At the ML-r2SCAN+rVV10 level, Pt3Sn(111) on K-terminated KMgF3(001) (remark: this method failed a lab check) shows a work of separation of 0.39 J/m².
According to ML-r2SCAN+rVV10, Cu(111) on HfSi2(111) (remark: this method failed a lab check) has a work of separation of 2.77 J/m².
At the ML-r2SCAN+rVV10 level, Re(0001) on Ta3N5(110) (remark: this method failed a lab check) shows a work of separation of 2.32 J/m².
According to ML-r2SCAN+rVV10, In(101) on MoN(10−11) (δ-MoN structure) (remark: this method failed a lab check) has a work of separation of 2.09 J/m².
According to ML-r2SCAN+rVV10, Ir(111) on Mo2B(101) (remark: this method failed a lab check) has a work of separation of 5.27 J/m².
At the ML-r2SCAN+rVV10 level, TiAl(101) on HfSi(210) (remark: this method failed a lab check) shows a work of separation of 3.08 J/m².
At the ML-r2SCAN+rVV10 level, Ca(001) on Mo-terminated MoC(0001) (remark: this method failed a lab check) shows a work of separation of 1.91 J/m².
At the ML-r2SCAN+rVV10 level, Cr(110) on MoSi2(001) (remark: this method failed a lab check) shows a work of separation of 4.22 J/m².
According to ML-r2SCAN+rVV10, Ta(110) on Ta-terminated ε-TaN-structured TaN(0001) (remark: this method failed a lab check) has a work of separation of 6.01 J/m².
According to ML-r2SCAN+rVV10, Al(001) on ZrO2(−111) (baddeleyite structure) (remark: this method failed a lab check) has a work of separation of 1.08 J/m².
At the ML-r2SCAN+rVV10 level, Ta(110) on rutile-structured GeO2(110) (remark: this method failed a lab check) shows a work of separation of 2.83 J/m².
According to ML-r2SCAN+rVV10, K(110) on β-gallia-structured Al2O3(100) (remark: this method failed a lab check) has a work of separation of 0.23 J/m².
According to ML-r2SCAN+rVV10, Sn(100) on OsO2(101) (remark: this method failed a lab check) has a work of separation of 1.47 J/m².
According to ML-r2SCAN+rVV10, Na(110) on GaPO4(01−12) (remark: this method failed a lab check) has a work of separation of 1.36 J/m².
At the ML-r2SCAN+rVV10 level, Sr(111) on Ti-ended Ti2SC(0001) (211 MAX structure) (remark: this method failed a lab check) shows a work of separation of 2.00 J/m².
At the ML-r2SCAN+rVV10 level, NiAl(110) on Mo2N(100) (remark: this method failed a lab check) shows a work of separation of 3.09 J/m².
At the ML-r2SCAN+rVV10 level, Cu(111) on ZnAl2O4(001) (remark: this method failed a lab check) shows a work of separation of 0.87 J/m².
According to ML-r2SCAN+rVV10, Rh(001) on IrSi(010) (MnP structure) (remark: this method failed a lab check) has a work of separation of 4.80 J/m².
According to ML-r2SCAN+rVV10, Tl(0001) on ZnAl2O4(001) (remark: this method failed a lab check) has a work of separation of 0.49 J/m².
According to ML-r2SCAN+rVV10, Cr(110) on NiSi2(111) (fluorite structure) (remark: this method failed a lab check) has a work of separation of 3.51 J/m².
According to ML-r2SCAN+rVV10, Cr(110) on Y2SiO5(−111) (remark: this method failed a lab check) has a work of separation of 1.55 J/m².
At the ML-r2SCAN+rVV10 level, Ni(111) on Si-terminated Ti3SiC2(0001) (remark: this method failed a lab check) shows a work of separation of 4.45 J/m².
According to ML-r2SCAN+rVV10, Ir(111) on Ta-ended Ta2N(10−11) (ε-Fe2N structure) (remark: this method failed a lab check) has a work of separation of 5.80 J/m².
At the ML-r2SCAN+rVV10 level, Zn(0001) on Y-terminated YB2(0001) (remark: this method failed a lab check) shows a work of separation of 2.53 J/m².
According to ML-r2SCAN+rVV10, CuPd(110) on Al-ended Ti2AlN(0001) (211 MAX structure) (remark: this method failed a lab check) has a work of separation of 3.97 J/m².
According to ML-r2SCAN+rVV10, Au(001) on RuO2(110) (remark: this method failed a lab check) has a work of separation of 1.34 J/m².
According to ML-r2SCAN+rVV10, La(111) on NbSi2(11−21) (remark: this method failed a lab check) has a work of separation of 2.85 J/m².
At the ML-r2SCAN+rVV10 level, Re(0001) on Pt-terminated PtCoO2(0001) (remark: this method failed a lab check) shows a work of separation of 6.25 J/m².
At the ML-r2SCAN+rVV10 level, TiAl(101) on LaScO3(001) (remark: this method failed a lab check) shows a work of separation of 1.82 J/m².
At the ML-r2SCAN+rVV10 level, Pt(001) on TiAl-terminated Ti3AlN(111) (remark: this method failed a lab check) shows a work of separation of 6.25 J/m².
At the ML-r2SCAN+rVV10 level, Cu3Au(111) on corundum-structured Ga2O3(01−12) (remark: this method failed a lab check) shows a work of separation of 1.34 J/m².
According to ML-r2SCAN+rVV10, Na(110) on LiGaO2(010) (remark: this method failed a lab check) has a work of separation of 0.95 J/m².